Y2SiO5(001)/Cu(001) interface; ML-r2SCAN+rVV10 (remark: this method failed a lab check); work of interfacial separation per unit area 1.00 J/m2
Cu3Al(100) on top of cubic GaN(110); ML-r2SCAN+rVV10 with HSE06 band edges (remark: this method failed a lab check); n-SBH 0.93 eV
AlCoF6(1 0 0) surface (space group P-1); ML-r2SCAN+U; E_vac − E_VBM 9.71 eV
AlAuS2(0 1 0) surface (space group Ibam); ML-r2SCAN+rVV10; surface energy γ 0.28 J/m2
amorphous Sr0.8Nd0.2O1.1 on 4H-SiC; ML-r2SCAN with hybrid band edges (remark: a learned potential made the glass; this method failed a lab check; 4f levels left out); conduction band offset (Sr0.8Nd0.2O1.1 relative to 4H-SiC) -0.67 eV
CaZrScB2As5 (space group P2/m); ML-DFT (r2SCAN); predicted energy gap 0.00 eV
Bi3GaTe6 (space group P21/c); ML-r2SCANh; predicted energy gap 1.06 eV
SiGe(110)/Bi2GeO5(100) interface, coincidence cell 2; ML-r2SCAN+rVV10 with HSE06 band edges; VBO (SiGe − Bi2GeO5) 2.68 eV